At the ML-r2SCAN level, ReFeB4 (Pmma) shows an ω_p of 2.85 eV.

According to ML-r2SCAN with HSE06 band edges, a substitutional Fe impurity at the Ta site in Al1 O5 Sr1 Ta1 (No. 15) (optimal growth conditions for forming the defect) (remark: further charges may be stable) has a ΔH_f (E_F = E_VBM + E_g/2) of 1.05 eV.

At the ML-r2SCAN level, Cu2 Ga1 Ni2 (No. 12) shows an estimated energy gap of 0.00 eV.

According to ML-HSE06, on the structure from r2SCAN+U, F6 Rb1 Ti1 V1 (No. 125) has an ε_inf of 2.29.